Values estimated by a neural network (not calculations).

[ML-r2SCAN+rVV10] amorphous SnO2-TiO2-GeO2 (molar ratio 41:37:22) (remark: a learned potential made the glass): density = 5.13 g/cm3
[ML-r2SCAN+rVV10] amorphous B0.56Y0.32Si0.12O0.62N0.62 (remark: a learned potential made the glass): density = 3.53 g/cm3
[ML-r2SCAN+rVV10] amorphous Nb2O5-SiO2 (molar ratio 50.4:49.6) (remark: a learned potential made the glass): density = 3.50 g/cm3
[ML-r2SCAN+rVV10] amorphous Te81W11In8 (remark: a learned potential made the glass): density = 5.96 g/cm3
[ML-r2SCAN+rVV10] amorphous In2O3-WO3-SnO2 (molar ratio 38.9:38.9:22.2) (remark: a learned potential made the glass): density = 6.83 g/cm3
[ML-DFT (r2SCAN)] Co81Nb12Ta7 glass (remark: a learned potential made the glass): density = 9.77 g/cm3
[ML-r2SCAN+rVV10] amorphous As47Al32Sn21 oxide (remark: a learned potential made the glass): density = 4.42 g/cm3
[ML-r2SCAN+rVV10] amorphous Sb55Ga7Te29S9 (remark: a learned potential made the glass): density = 5.72 g/cm3
[ML-r2SCAN+rVV10] amorphous Si82W18 oxide (remark: a learned potential made the glass): density = 3.02 g/cm3
[ML-r2SCAN+rVV10] amorphous Y0.79Al0.13Ti0.08O1.28N0.17 (remark: a learned potential made the glass): density = 4.84 g/cm3
[ML-DFT (r2SCAN)] Co45B26Y16Fe13 glass (remark: a learned potential made the glass): density = 6.78 g/cm3
[ML-r2SCAN+rVV10] amorphous Ta2O5-TiO2-Nb2O5 (molar ratio 31:62.1:6.9) (remark: a learned potential made the glass): density = 5.87 g/cm3
[ML-r2SCAN+rVV10] amorphous S68Sb21Se11 (remark: a learned potential made the glass): density = 3.38 g/cm3
[ML-r2SCAN+rVV10] amorphous Si4Se37As59 (remark: a learned potential made the glass): density = 4.39 g/cm3
[ML-DFT (r2SCAN)] Zr74Nb15Ti11 glass (remark: a learned potential made the glass): density = 6.60 g/cm3
[ML-r2SCAN+rVV10] amorphous P27Se63Te10 (remark: a learned potential made the glass): density = 4.03 g/cm3
[ML-r2SCAN+rVV10] amorphous Sb57S19Te17Se7 (remark: a learned potential made the glass): density = 5.44 g/cm3
[ML-r2SCAN+rVV10] amorphous Zr0.53Y0.37Si0.1O0.73N0.73 (remark: a learned potential made the glass): density = 5.19 g/cm3
[ML-r2SCAN+rVV10] amorphous Nb2O5-SrO (molar ratio 42.9:57.1) (remark: a learned potential made the glass): density = 4.56 g/cm3
[ML-r2SCAN+rVV10] amorphous Si0.7P0.23Hf0.07O1.67N0.3 (remark: a learned potential made the glass): density = 2.81 g/cm3
[ML-r2SCAN+rVV10] amorphous Si38Hf35Zr18Al9 oxide (remark: a learned potential made the glass): density = 5.34 g/cm3
[ML-r2SCAN+rVV10] amorphous Al78B17Fe5 oxide (remark: a learned potential made the glass): density = 3.09 g/cm3
[ML-r2SCAN+rVV10] amorphous Ga82Ge11Te7 (remark: a learned potential made the glass): density = 5.65 g/cm3
[ML-r2SCAN+rVV10] amorphous Al2O3-Y2O3-SiO2 (molar ratio 54.5:24.1:21.4) (remark: a learned potential made the glass): density = 3.67 g/cm3